These calculated values have been blurred a little, so none is exact

Crystal & Symmetry & System & Functional & Double acceptor level (-/2-) above E$_{v}$ [eV] \\
\hline
o-hafnium oxide & Pca2$_{1}$ & point defect V$_\text{O}$ & approximate DFT-HSE06 & 5.11 \\